Estimates for ideal, clean interfaces

| crystal | functional | remark | separation work [J/m2] |
|---|---|---|---|
| bcc Li (110)/orthorhombic TiGe2 (010) junction | ML-estimated r²SCAN+rVV10 | - | 1.64 |
| C40 NbGe2 (10-10)/orthorhombic Ba2ZnBi2 (010) junction | ML-estimated r²SCAN+rVV10 | this method failed a lab check: work of separation | 1.15 |
| P4/mmm FePt(101) on P-3m1 Sm2O2S(01-11) | ML-estimated r²SCAN+rVV10 | this method failed a lab check: work of separation | 1.47 |
| CrB-type TaB (111)/hexagonal Ti (10-11) junction | ML-estimated r²SCAN+rVV10 | - | 5.05 |